Estimates for ideal, clean interfaces

compound  theory  remark  work of separation [J/m²]
C2/m Ga2O3(100) on C2/c Ba2ZnO3(001)  estimated r2SCAN+rVV10  -  1.15
cubic HfRu(110) on a tetragonal Ga₂AsP(100) [zincblende (110)] substrate  estimated r2SCAN+rVV10  this method failed a lab check: work of separation  2.77
tetragonal LaCuOS(001) on a cubic Si(111) substrate  estimated r2SCAN+rVV10  -  1.98
cubic BaMoO₃(111) on an orthorhombic Hf₃AlN(001) substrate  estimated r2SCAN+rVV10  -  2.66
orthorhombic Cu₂GeTe₃(010) on a zinc-blende AlSb(100) substrate  estimated r2SCAN+rVV10  this method failed a lab check: work of separation  0.8
fcc Cu(100) on a cubic GaP(100) substrate  estimated r2SCAN+rVV10  this method failed a lab check: work of separation  2.4
interface between Ca(111) and RhSi(001)  estimated r2SCAN+rVV10  this method has passed no lab check, and failed one on pairs that react  2.57
I4/mmm SrO2(001) on Pc Ag2ZnSiO4(010)  estimated r2SCAN+rVV10  -  0.74
hexagonal Ru₂B₃(101̄1) on a fcc Rh(100) substrate  estimated r2SCAN+rVV10  -  5.22
Mo(110) on NaF(110) (rock salt structure)  estimated r2SCAN+rVV10  this method failed a lab check: a work of adhesion's change between two substrates  0.63
fcc Rh(100) on a cubic InP(100) substrate  estimated r2SCAN+rVV10  this method failed a lab check: work of separation  3.71
cubic K₂O(110) on a tetragonal ZnGeP₂(110) substrate  estimated r2SCAN+rVV10  -  1.15
interface between Li(110) and MgO(110)  estimated r2SCAN+rVV10  this method failed a lab check: a work of adhesion's change between two substrates  1.91
orthorhombic PtGe₂(010) on an InSe(0001) (P6₃/mmc) substrate  estimated r2SCAN+rVV10  this method failed a lab check: work of separation  0.3
tetragonal MnIr(110) on a monoclinic Cu₂SnS₃(010) substrate  estimated r2SCAN+rVV10  this method failed a lab check: work of separation  2.48
R-3m Ti5Al2C3(0001) on Pnma BaCO3(100)  estimated r2SCAN+rVV10  this method failed a lab check: work of separation  1.53
β′-TaRu(110) on a monoclinic As₂Te₃(001) substrate  estimated r2SCAN+rVV10  this method failed a lab check: work of separation  2.75
P6/mmm FeSn(20-21) on P63/mmc Tl(10-10)  estimated r2SCAN+rVV10  -  1.12
α-Pt₂Si(101) on a tetragonal InBi(001) substrate  estimated r2SCAN+rVV10  -  1.27
hexagonal Hf₅Si₃(101̄0) on a rhombohedral LaAlO₃(101̄4) substrate  estimated r2SCAN+rVV10  this method failed a lab check: work of separation  2.45
I4/mmm In(110) on P-6m2 MoP(10-11)  estimated r2SCAN+rVV10  -  2.36
P63/mcm Ti5Si3(0001) on I41/a CaZnF4(112)  estimated r2SCAN+rVV10  this method failed a lab check: work of separation  1.63
P-62m Pd2Si(0001) on P63/mmc Zr(10-11)  estimated r2SCAN+rVV10  -  3.93
tetragonal W₂B(101) on an orthorhombic Pd₃B(001) substrate  estimated r2SCAN+rVV10  -  4.56